Estimated by a model fitted to DFT

{"formula": "film of BaTiO3(100) (Amm2) on PdS2(001) (Pbca)", "xc": "ML-predicted r2SCAN+rVV10", "ideal work of separation (W_sep) [J m-2]": 0.7}
{"formula": "Pm-3m MgAu(110) on Cmc21 Rb2S3(110)", "xc": "ML-predicted r2SCAN+rVV10", "remark": "this method failed a lab check: work of separation", "ideal work of separation (W_sep) [J m-2]": 0.7}
{"formula": "film of K2PtCl6(100) (Fm-3m) on InI(010) (Cmcm)", "xc": "ML-predicted r2SCAN+rVV10", "ideal work of separation (W_sep) [J m-2]": 0.2}
{"formula": "film of Nb21S8(100) (I4/m) on HfH2(101) (I4/mmm)", "xc": "ML-predicted r2SCAN+rVV10", "ideal work of separation (W_sep) [J m-2]": 2.6}
{"formula": "Pa-3 PdAs2(100) on F-43m GaP(100)", "xc": "ML-predicted r2SCAN+rVV10", "remark": "this method failed a lab check: work of separation", "ideal work of separation (W_sep) [J m-2]": 1.5}
{"formula": "Ibam Ba2ZnSb2(010) on Fm-3m NaF(100)", "xc": "ML-predicted r2SCAN+rVV10", "ideal work of separation (W_sep) [J m-2]": 0.4}
{"formula": "film of PrCd(111) (Pm-3m) on MgCl2(0001) (P-3m1)", "xc": "ML-predicted r2SCAN+rVV10", "remark": "this method failed a lab check: work of separation", "ideal work of separation (W_sep) [J m-2]": 0.3}
{"formula": "film of ZrSi(111) (Cmcm) on ZnSnF6(01-12) (R-3)", "xc": "ML-predicted r2SCAN+rVV10", "remark": "this method failed a lab check: work of separation", "ideal work of separation (W_sep) [J m-2]": 1.1}